Neural-network predictions for possibly hypothetical materials (not calculations).

With ML-r2SCAN with hybrid band edges, we obtain for amorphous Al0.5Mg0.5O0.76N0.33 on 4H-SiC (remark: a learned potential made the glass; this method failed a lab check) an electron barrier of 0.02 eV.
Calculations on amorphous Y44Si36Ta20 oxynitride with 18% N with ML-HSE06 (remark: a learned potential made the glass) yield a predicted gap with tail states of 4.21 eV.
With ML-r2SCAN, we obtain for the (100) surface of Y3Ni3Ga8 (space group Immm) a surface energy of 1.39 J/m2.
With ML-r2SCAN+rVV10 with HSE06 band edges, we obtain for F on Se's site in CdSbSe (space group C2) (remark: further charges may be stable) a transition level above valence band (0/-1) of 0.71 eV.
With ML-r2SCAN+rVV10, we obtain for amorphous LaHfOxNy (La:Hf = 59:41, O:N = 52:48) (remark: a learned potential made the glass) a formation energy of -2.67 eV/atom.
With ML-r2SCAN, we obtain for amorphous Ta0.38Si0.31Ti0.31O2.19 (remark: a learned potential made the glass) a formation energy of -2.91 eV/atom.
Calculations on MgIr4Si6 (space group I-42m) with ML-r2SCAN yield a shear modulus of 92 GPa.
With ML-HSE06, we obtain for an I_{Se} center in hexagonal Rb2Se2 (space group P-62m) (remark: further charges may be stable) a transition level above valence band (+1/0) of 0.60 eV.
With ML-RPBE, we obtain for the trigonal ZnBe13S15 (01-12) surface (space group P3m1) an adsorption energy of CH3 by RPBE of 0.69 eV.
Calculations on Cmcm AgCuS(010) on Pm-3m SrTiO3(100) with ML-r2SCAN+rVV10 (remark: this method failed a lab check) yield a work of separation of 0.47 J/m².
Calculations on tetragonal Ti3WIr4 (space group I4/mmm) with ML-r2SCAN yield a formation energy of -0.78 eV/atom.
Calculations on amorphous La0.94Al0.06O1.5 with ML-r2SCAN with HSE06's shift (remark: a learned potential made the glass; this method failed a lab check) yield a predicted Tauc gap of 4.93 eV.